Calculated results with some random noise added

We ran approximate HSE06 on a single F interstitial directly beside Be occupying one Ga site in wurtzite GaN (remark: Be_Ga–F_i(+1) can rearrange into a lower defect; Be_Ga–F_i can rearrange into a lower defect) and found that its E(+1/0) − E_VBM is 0.14 eV.
We ran approximate HSE06 on the Ge vacancy in alpha-quartz GeO2 (space group P3121) (remark: v_Ge can rearrange into a lower defect) and found that its 0/-2 level relative to the VBM is 3.19 eV.
We ran approximate HSE06 on substitutional Si on the Al site adjacent to a single C atom replacing O in α-Al2O3 and found that its energy of the +1/0 transition above the valence band top is 2.68 eV.
We ran approximate HSE06 on the O vacancy in rhombohedral LaAlO3 and found that its +2/+1 charge-state transition energy above the VBM is 3.7 eV.
When the yttrium vacancy in bixbyite Y2O3 is calculated with approximate HSE06 (remark: the host may rearrange around v_Y(+2); the host may rearrange around v_Y(+1); a lower state of v_Y(+2) may be missing), the transition level above valence band (+2/+1) is 0.49 eV.
When the H_i-H_i complex in zinc-blende GaP is calculated with approximate HSE06 (remark: at or just beyond a band edge in HSE06), the +2/0 level relative to the VBM is 0.05 eV.
When a vacancy of B next to interstitial H in cubic BAs (space group F-43m) is calculated with approximate HSE06 (remark: at or just beyond a band edge in HSE06), the thermodynamic charge transition level (+1/0) from the valence band is 0.07 eV.
When the N_O-V_Zn pair in InGaZnO4 (space group P2/m) (an ordered alloy) is calculated with approximate HSE06 (remark: the host may rearrange around N_O–v_Zn(+5); N_O–v_Zn(+5) may not be converged; N_O–v_Zn(+3) can rearrange into a lower defect; the host may rearrange around N_O–v_Zn(+3); N_O–v_Zn can rearrange into a lower defect), the transition level for +5/+3 relative to the VBM is -0.02 eV.
When a complex of an extra H atom between lattice sites and substitutional Zn on the Sn site at nearest-neighbour separation in rutile SnO2 is calculated with approximate HSE06 (remark: the host may rearrange around Zn_Sn–H_i(+1)), the +1/0 thermodynamic level (from VBM) is 1.14 eV.
We ran approximate HSE06 on a V_O vacancy beside a F atom occupying an O site in rock-salt MgO and found that its E(+3/+2) − E_VBM is 1.81 eV.